1. Bi (0001) coating on orthorhombic perovskite-structured NaTaO3 (010): ML-r2SCAN+rVV10 with HSE06 band edges electron barrier 1.12 eV
2. CuF4Li (P21/c): ML-r²SCAN hole mass 6.2 m_e
3. Rb2CuAs (Cmcm): ML-r²SCAN shear modulus 9.1 GPa
4. FeCo7SiNiPt24 (Cmmm): ML-r²SCAN plasma frequency 4.35 eV
5. GdTaO4 (001) covered by RbLuO2 (0001): ML-r2SCAN+rVV10 with HSE06 band edges (remark: 4f levels left out) valence offset (film less substrate) 4.52 eV
6. Ag (111) coating on orthorhombic perovskite-structured NaTaO3 (001): ML-r2SCAN+rVV10 with HSE06 band edges electron barrier 0.27 eV
7. barium aluminum niobate (Fm-3m), fluorine on the oxygen site (F(O)), at the defect's most favorable μ limit: ML-r2SCAN with HSE06 band edges (remark: further charges may be stable) formation energy with Fermi level in mid gap -0.59 eV
8. BeSiAs2 (Pna21), As on Si's site: ML-HSE06 (remark: further charges may be stable) transition level above valence band (0/-1) 1.39 eV
9. amorphous Ge22Se64S14: ML-r2SCAN+D3 (remark: a learned potential made the glass) formation energy -0.11 eV/atom
10. non-crystalline Ti–Te (20 at.% Ti and 80 at.% Te): ML-r²SCAN (remark: a learned potential made the glass) static dielectric constant 30.9
11. Ir6La3Mg2Mo6N7 (P63/mmc): ML-PBEsol predicted band gap 0.00 eV
12. Gd5Fe2B6 (R-3m), (11-26) surface: ML-r²SCAN surface energy 1.44 J/m2
13. AlCaPt (Pnma), (1 0 1) surface plane: an ML model of the study of adsorption in HSE06 (starting from r2SCAN+rVV10's structures) adsorption energy of CO by HSE06 -1.13 eV
14. CdS/Ge, coherently strained to (001)-oriented InP: ML-HSE06 with spin–orbit coupling (remark: this method failed a lab check) electron barrier from the first layer into the second 0.09 eV
15. zirconium (Pm-3n), Cu in dilute solid solution: ML-r²SCAN heat of solution from its element 0.37 eV
16. Ti2VW2 (R-3m), (11-20) surface plane: an ML model of the study of adsorption in HSE06+D4 (starting from r2SCAN's structures) adsorption energy of N by HSE06+D4 -3.09 eV